Surrogate-model predictions

Q: What does ML-predicted HSE06 hybrid DFT give for Ga on Zr's site next to In on Zr's site in monoclinic ZrO2 (P21/c)?
A: The binding energy of the complex (Ga_Zr (q = 0) + In_Zr (q = 0) → (Ga_Zr–In_Zr) (q = 0), energy cost of separating the pair) is 1.36 eV.

Task: estimate the ML-HSE06 hybrid DFT result for the v_In–Ga_P complex in zinc blende indium phosphide (F-43m).
Answer: binding energy of the complex (Ga_P (q = +1) + v_In (q = 0) → (Ga_P–v_In) (q = +1), energy cost of separating the pair) 3.31 eV

Task: estimate the estimated HSE06 hybrid DFT result for La on Si's site next to Mo on Si's site in HfSiO4 (I41/amd) (remark: shallow levels aren't counted).
Answer: (-1/-2) level relative to the valence band maximum 5.96 eV

Q: What does estimated HSE06 hybrid DFT give for the Mn_i–B_Si complex in 4H-silicon carbide?
A: The binding energy of the complex (neutral defects, energy cost of separating the pair) is 3.61 eV.

Q: What does ML-HSE06 hybrid DFT give for a vanadium interstitial defect adjacent to S replacing N in wurtzite gallium nitride (remark: shallow levels aren't counted)?
A: The (+4/+3) level relative to the valence band maximum is 0.81 eV.

Task: estimate the ML-HSE06 hybrid DFT result for the Zn_W–P_Se complex in 2H-tungsten diselenide (P63/mmc) (remark: shallow levels aren't counted).
Answer: (-1/-2) level relative to the valence band maximum 0.99 eV

Task: estimate the ML-estimated r2SCAN meta-GGA result for Fe diffusing interstitially in cuprite cuprous oxide (charge state +2).
Answer: migration barrier 0.54 eV

Task: estimate the ML-predicted HSE06 hybrid DFT result for the F_i–Al_Ga complex in CuAu-I ordered InGaAs2 (an ordered alloy).
Answer: binding energy of the complex (neutral defects, energy cost of separating the pair) 0.25 eV